A fitted model's guesses for known or invented materials (not calculations)

compound & theory & remark & result \\
\hline
amorphous Si–Sb–Se (58 at.% Si, 16 at.% Sb and 26 at.% Se) & ML-DFT-HSE06 & a learned potential made the glass & predicted gap without tail states 1.78 eV \\
amorphous Si67Ga26Pd7 oxide & ML-r2SCAN+rVV10 & a learned potential made the glass & formation energy -2.63 eV/atom \\